Machine-learning estimates, not calculations

Within ML-r²SCAN+rVV10, PdCu$_{3}$(111) [Pm$\bar{3}$m] on a Ge$_{2}$ON$_{2}$(100) [Cmc2$_{1}$] substrate (remark: this method failed a lab check: work of separation) is found to have a work of separation of 2.3 J/m². AgMg(110) on MoSi2(110) (molybdenum disilicide structure) was studied in ML-r²SCAN+rVV10 (remark: this method has passed no lab check, and failed one on pairs that react), where its work of separation equals 2.2 J/m². Within ML-r²SCAN+rVV10, Sc$_{2}$S$_{3}$(001) [Fddd] on a Cs$_{2}$GeF$_{6}$(110) [Fm$\bar{3}$m] substrate is found to have a work of separation of 0.4 J/m². Within ML-r²SCAN+rVV10, Ac(100) [Fm$\bar{3}$m] on a Ru$_{2}$B$_{3}$(10$\bar{1}$2) [P6$_{3}$/mmc] substrate is found to have a work of separation of 3.2 J/m².